ML-DD-RSH-CAM predicts that Ge on Be's site in Zn3BeO4 (space group Pmn21) (remark: further charges may be stable) has a transition level above valence band (+1/0) of 4.47 eV.
ML-r2SCAN+U gives Co1 F6 Na1 Pd1 (space group P-31c, no. 163) an estimated band gap of 2.22 eV.
ML-r2SCAN, quasi-harmonic to first order predicts that zirconium monotelluride (space group P-6m2, no. 187) has a mean linear thermal expansion at 300 K by r2SCAN of 8.8 10⁻⁶/K.
ML-r2SCAN with HSE06 band edges predicts that PdSn/GaAs(110) (remark: this method failed a lab check) has an electron barrier of 0.74 eV.
ML-HSE06 hybrid DFT predicts that a missing Bi atom in Bi1 Sb7 Se12 (space group C2/m, no. 12) (remark: further charges may be stable) has a transition level above valence band (0/-1) of 0.00 eV.
ML-r2SCAN+rVV10 gives a (001) slab of Bi1 In1 Nb2 O8 (space group P-1, no. 2) an ionization potential of 6.70 eV.
ML-r2SCAN+D3 gives Ge–Te–Se glass (44 at.% Ge, 54 at.% Te and 2 at.% Se) (remark: a learned potential made the glass) a formation energy of 0.04 eV/atom.
ML-HSE06+SOC predicts that the In<sub>0.6875</sub>Al<sub>0.3125</sub>As<sub>0.75</sub>P<sub>0.25</sub>/In<sub>0.5</sub>Al<sub>0.4375</sub>Ga<sub>0.0625</sub>P heterojunction grown on In<sub>0.4375</sub>Al<sub>0.5625</sub>P(001) (remark: this method failed a lab check) has an electron barrier from the first layer into the second of 0.22 eV.
ML-r2SCAN+rVV10 predicts that Ag2 Sb4 Sn1 Zn3 (space group Ia-3, no. 206) has an estimated band gap of 0.00 eV.
ML-r2SCAN+rVV10 gives Al<sub>0.48</sub>Si<sub>0.33</sub>B<sub>0.19</sub>O<sub>x</sub> glass (remark: a learned potential made the glass) a Young's modulus of 83 GPa.
ML-r2SCAN meta-GGA gives a (102) slab of As3 Ga7 O18 (space group P2<sub>1</sub>/c, no. 14) a surface energy of 1.07 J/m².
ML-r2SCAN+rVV10 gives Hg1 In4 Te8 Y3 (space group R-3m, no. 166) an estimated band gap of 0.00 eV.
ML-r2SCAN with HSE06 band edges predicts that a native O interstitial in Ga1 O6 Y3 (space group Ia-3, no. 206) (in the growth that favours it most) (remark: further charges may be stable) has a formation energy with Fermi level in mid gap of 0.98 eV.
ML-r2SCAN+rVV10 predicts that Be1 Cd1 Mg2 S4 (space group R3m, no. 160) has a bulk modulus of 67 GPa.
ML-HSE06+SOC gives the In<sub>x</sub>Ga<sub>1−x</sub>As (x = 0.5625)/Al<sub>0.375</sub>Ga<sub>0.625</sub>As<sub>0.0625</sub>Sb<sub>0.9375</sub> heterojunction grown on GaSb(001) (remark: this method failed a lab check) an electron barrier from the first layer into the second of 1.11 eV.
ML-RPBE gives a (10-10) slab of Ge1 N2 Sc3 (space group P6<sub>3</sub>/mmc, no. 194) an adsorption energy of N by RPBE of -0.53 eV.